Ra₂Ga₂O₅ (space group Imma); ML-r²SCAN shifted to the HSE06 gap; RI at 589 nm 2.03
Fr₂YGa₃F₁₄ (space group Cm); ML-r²SCAN shifted to the HSE06 gap; RI at 589 nm 1.48
Pb14H28N2S4 (space group P-1); ML-r²SCAN+rVV10 shifted to the HSE06 gap; RI at 589 nm 2.97
MgIn₂Te₂S₂ (space group R-3m); ML-r²SCAN+rVV10 shifted to the HSE06 gap; RI at 589 nm 2.94
LiRa2AtO6 (space group Fm-3m); ML-r²SCAN shifted to the HSE06 gap; RI at 589 nm 2.15
Cd₃Fe₄V₆O₂₄ (space group P-1); ML-r²SCAN+U shifted to the HSE06 gap; RI at 589 nm 2.20
SrCrS₄ (space group Cmcm); ML-r²SCAN+U shifted to the HSE06 gap; RI at 589 nm 3.10
Zr₂Pb₃IBr₁₁ (space group P2/c); ML-r²SCAN+rVV10 shifted to the HSE06 gap; RI at 589 nm 2.31
Na2Ca7Ga3Si2N9 (space group P-1); ML-r²SCAN shifted to the HSE06 gap; RI at 589 nm 2.56
Sr₃Ti₄CdTeO₁₄ (space group Fm-3m); ML-r²SCAN+U shifted to the HSE06 gap; RI at 589 nm 2.44
CsIn(BF4)2 (space group P-3); ML-r²SCAN shifted to the HSE06 gap; RI at 589 nm 1.48
Dion–Jacobson CsBa₂Ta₃O₁₀; ML-r²SCAN shifted to the HSE06 gap; RI at 589 nm 2.03
NaLiPuTe₃ (space group Cmcm); ML-r²SCAN+rVV10 shifted to the HSE06 gap; RI at 589 nm 2.34
MnBNF₈ (space group Amm2); ML-r²SCAN+U shifted to the HSE06 gap; RI at 589 nm 1.43
Sr2LuRuO6 (space group P21/c); ML-r²SCAN shifted to the HSE06 gap; RI at 589 nm 2.44
La₃WO₆Cl₃ (space group P6₃/m); ML-r²SCAN+rVV10 shifted to the HSE06 gap; RI at 589 nm 2.14